These calculated values have been blurred a little, so none is exact

Q: What does approximate HSE06 give for Zn at a Ga site beside a Sn_Ga substitution in wurtzite GaN (P63mc)?
A: The binding energy of the 0 complex is 0.22 eV.

Q: What does approximate HSE06 give for substitutional C on the O site directly beside a single Mg atom replacing In in bixbyite In2O3 (Ia-3) (remark: C_O–Mg_In(+3) has rearranged away from the named sites)?
A: The binding energy in the neutral charge state is 3.08 eV.

Q: What does approximate HSE06 give for substitutional Li on the Ga sublattice beside C replacing an O atom in β-Ga2O3 (C2/m) (remark: C_O–Li_Ga(-1) has rearranged away from the named sites)?
A: The association energy for C_O(+1) + Li_Ga(-2) → C_O–Li_Ga(-1) is 1.38 eV.

Task: estimate the approximate HSE06 result for C on O's site next to Ta on Zr's site in monoclinic ZrO2 (remark: the host may rearrange around C_O–Ta_Zr(+7); C_O–Ta_Zr(+7) may not be converged; C_O(+6) may not be converged).
Answer: energy gain upon C_O(+6) + Ta_Zr(+1) → C_O–Ta_Zr(+7) -0.9 eV

Task: estimate the approximate HSE06 result for the V_Cd-H_i pair in zinc-blende CdTe.
Answer: complex binding energy, v_Cd(0) + H_i(+1) → v_Cd–H_i(+1) 0.75 eV

Q: What does approximate HSE06 give for a N_i interstitial beside substitutional As on the Si sublattice in 4H-SiC (remark: N_i can rearrange into a lower defect)?
A: The equilibrium binding energy at mid-gap is 0.49 eV.

Task: estimate the approximate HSE06 result for a missing oxygen atom beside a La_Al substitution in α-Al2O3.
Answer: binding energy of the complex formed via La_Al(0) + v_O(0) → La_Al–v_O(0) 1.38 eV

Q: What does approximate HSE06 give for Sb replacing a Si atom paired with an O atom at an interstitial site in SiGe, ordered as zinc blende (the real alloy is random)?
A: The binding energy for all-neutral constituents is 0.18 eV.

Task: estimate the approximate HSE06 result for the Si_Ga-H_i pair in In0.5Ga0.5As, with In and Ga in alternate (001) planes (the real alloy is mostly random).
Answer: charge-neutral pair binding energy 0.15 eV

Task: estimate the approximate HSE06 result for aluminum replacing a germanium atom next to nitrogen on the germanium site in germanium.
Answer: reaction energy gain for Al_Ge(-1) + N_Ge(-1) → Al_Ge–N_Ge(-2) 1.3 eV

Q: What does approximate HSE06 give for a complex of Ga on the Zn sublattice and the Si_Ga substitutional defect at nearest-neighbour separation in InGaZnO4 (P2/m) (an ordered alloy)?
A: The binding energy, neutral complex from neutral partners is 0.09 eV.

Q: What does approximate HSE06 give for a nearest-neighbor pair of a Fe interstitial and C replacing a Si atom in silicon?
A: The binding energy (positive if they attract) (C_Si(0) + Fe_i(+1) → C_Si–Fe_i(+1)) is -0.14 eV.

Q: What does approximate HSE06 give for the nearest-neighbour pair of a single Al atom replacing Hf and Y at a site normally held by Zr in Hf0.5Zr0.5O2 in hafnia's polar orthorhombic form, with Hf and Zr in alternate (001) planes?
A: The binding energy for Al_Hf(-1) + Y_Zr(-1) → Al_Hf–Y_Zr(-2) is -0.1 eV.

Q: What does approximate HSE06 give for a vacancy left by a missing O atom in the first coordination shell of a vacant Mg site in rock-salt MgO?
A: The complex binding energy, v_Mg(-2) + v_O(+1) → v_Mg–v_O(-1) is 1.1 eV.

Task: estimate the approximate HSE06 result for an interstitial H atom immediately neighbouring the C_B substitutional defect in c-BN.
Answer: neutral complex dissociation energy 4.22 eV

Task: estimate the approximate HSE06 result for the 1NN complex of Sb occupying one Sn site with substitutional Nb on the Sn site in rutile SnO2.
Answer: binding energy (positive if they attract) (Nb_Sn(+1) + Sb_Sn(+1) + e⁻ → Nb_Sn–Sb_Sn(+1)) -0.32 eV

Task: estimate the approximate HSE06 result for the Be_Al-Li_Al complex in wurtzite AlN.
Answer: E_B (neutral) 0.72 eV

Q: What does approximate HSE06 give for Si on Hf's site next to W on Hf's site in baddeleyite-type HfO2?
A: The binding energy (positive if they attract) (between neutral defects) is -0.24 eV.

Task: estimate the approximate HSE06 result for Ge on the Si site beside B substituting for Si in alpha-quartz SiO2 (P3221).
Answer: binding energy of the complex formed via B_Si(0) + Ge_Si(0) → B_Si–Ge_Si(0) 0.21 eV

Q: What does approximate HSE06 give for C on S's site next to Nb on Mo's site in molybdenite (MoS2) (P63/mmc)?
A: The fixed-charge binding energy for C_S(0) + Nb_Mo(-1) → C_S–Nb_Mo(-1) is -0.19 eV.

Q: What does approximate HSE06 give for the F_O-Ga_Ge pair in rutile GeO2?
A: The neutral complex dissociation energy is 4.3 eV.

Q: What does approximate HSE06 give for a complex of the Cl_O substitutional defect and a single Zn atom replacing Cu at nearest-neighbour separation in cuprite Cu2O?
A: The binding energy (positive if they attract) (Fermi level at mid-gap) is 0.77 eV.

Task: estimate the approximate HSE06 result for Y on Ca's site next to a vacancy of F in fluorite CaF2.
Answer: energy released by the reaction Y_Ca(+1) + v_F(0) → Y_Ca–v_F(+1) -0.04 eV

Q: What does approximate HSE06 give for F substituting for O paired with an O vacancy in rutile TiO2 (P42/mnm) (remark: sensitive to the host's soft mode)?
A: The fixed-charge binding energy (q = 0) is 0 eV.